Estimates for ideal, clean interfaces

Compound; Functional; Remark; Work of separation [J/m²]
P21/m MoTe2(001) on F-43m InSb(110); surrogate r2SCAN+rVV10; this method failed a lab check: work of separation; 0.3
I41md TaP(001) on Fm-3m CoSi2(111); surrogate r2SCAN+rVV10; -; 4.68